Estimates, from a fitted model

# ML-estimated volume per atom [Å^3]; ML-estimated Youngs modulus [GPa]; ML-estimated Debye temperature θ_D [kelvins]; ML-estimated nanoindentation hardness [GPa]; ML-estimated bulk modulus [gigapascals]
H14C16SNO3F (space group P1, #1), 10.3, 13.5, 280, 1.90, 12.1
Rb2CoP2H6O8, 12.2, 39.8, 330, 2.51, 30.4
HgLi2GeSe4, 24, 38.1, 200, 1.58, 39.0
CaLa2O4, 15.8, 135, 390, 5.6, 100
MnAs2H8S4O4, 14.0, 25.4, 260, 1.19, 20.5
BaH4Pb2Cl2O4, 16.0, 35.6, 200, 1.21, 30.7
Mo2O10Rb2W, 16.5, 45.7, 240, 2.72, 36.5
lead manganese iodide (Pb0.79Mn0.21I2), 40, 19.3, 100, 0.52, 16.7
LuTa2CuClO7, 13.4, 136, 330, 7.3, 107
Ca3LaCu3PO6, 14.0, 128, 390, 5.5, 95
Er0.2Mn2O5Yb0.8, 10.7, 210, 490, 12.4, 174
PbB2Se3F2, 19.2, 38.3, 190, 2.56, 31.1
silver silicide (Ag24Si136), 18.8, 114, 430, 6.5, 93
Nd2Mn3O9P7, 14.4, 119, 420, 7.6, 84
cadmium thallium selenide (Cd3Tl2Se4), 27, 35.8, 150, 0.75, 30.2
Nd2YbSn intermetallic, 31, 60, 180, 1.49, 47.0